Surrogate-model predictions

## C15 MgCu2(100) deposited on rhombohedral NaTmS2(10-14)
surrogate r²SCAN+rVV10 results
remark: this method failed a lab check: work of separation
W_sep: 1.18 J/m^2

## cubic ruthenium monosilicide (110) deposited on cubic gallium nitride (100)
surrogate r²SCAN+rVV10 results
W_sep: 3.86 J/m^2

## perovskite yttrium scandate (100) deposited on cubic gallium arsenide (110)
surrogate r²SCAN+rVV10 results
W_sep: 1.34 J/m^2

## hexagonal cobalt(0001) deposited on tetragonal MnIr(112)
surrogate r²SCAN+rVV10 results
W_sep: 4.27 J/m^2

## hexagonal Nb3S4(11-20) deposited on orthorhombic palladium monosilicide (101)
surrogate r²SCAN+rVV10 results
W_sep: 1.28 J/m^2

## hexagonal tantalum diboride (10-11) deposited on cubic germanium(110)
surrogate r²SCAN+rVV10 results
remark: this method failed a lab check: work of separation
W_sep: 1.99 J/m^2

## P6/mmm SrPd5(0001) on P4/mmm MnIr(101)
surrogate r²SCAN+rVV10 results
W_sep: 4.13 J/m^2

## tetragonal magnesium fluoride (100) deposited on rhombohedral lithium tantalate (11-20)
surrogate r²SCAN+rVV10 results
W_sep: 2.08 J/m^2